ML-r2SCANh gives Sc7GaAl24N32 (Cmm2, orthorhombic) an atomic volume of 11 Å³/atom.